compound; symmetry; functional; direction-averaged linear expansion coefficient αL(300 K) computed with the r2SCAN functional [ppm/°C]
IrMgP; I4_1md, tetragonal; ML-r2SCAN, quasi-harmonic to first order; 8.0
Y2N; P-31m, trigonal; ML-r2SCAN, quasi-harmonic to first order; 7.8